ML-DFT-r2SCAN gives the (201) facet of V6InSb (space group Pm-3) a surface energy of 1.92 J/m2.

ML-DFT-r2SCAN predicts that the (10-1) facet of AuSiNS (space group C2/c) has a surface energy of 0.41 J/m2.